Learned estimates of DFT results for known or invented materials:

AlGaN<sub>2</sub> (000-1)–ZrZn interface; ML-r2SCAN with HSE06 band edges (remark: this method failed a lab check); n-type Schottky barrier height 1.36 eV